{"formula": "Ba5Cu2Sn3Al15", "sg": "I4mm", "xc": "ML-r2SCAN", "net magnetization [Bohr magnetons per atom]": 0.000}
{"formula": "BiRuO₄", "sg": "Pna2₁", "xc": "ML-r2SCAN", "net magnetization [Bohr magnetons per atom]": 0.000}
{"formula": "B₂TeS₂", "sg": "Cc", "xc": "ML-r2SCAN+rVV10", "net magnetization [Bohr magnetons per atom]": 0.000}
{"formula": "TlFeSbF₆", "sg": "P1", "xc": "ML-r2SCAN+U+rVV10", "net magnetization [Bohr magnetons per atom]": 0.386}
{"formula": "CaGe2W2O7", "sg": "R-3", "xc": "ML-r2SCAN", "net magnetization [Bohr magnetons per atom]": 0.000}
{"formula": "Co₂PtGe", "sg": "I4̄m2", "xc": "ML-r2SCAN", "net magnetization [Bohr magnetons per atom]": 0.867}
{"formula": "LiNa₂CrF₆", "sg": "Fm3̄m", "xc": "ML-r2SCAN+U", "net magnetization [Bohr magnetons per atom]": 0.318}
{"formula": "Cs16Zn8OsSi7Te16S16", "sg": "P2", "xc": "ML-r2SCANh", "net magnetization [Bohr magnetons per atom]": 0.000}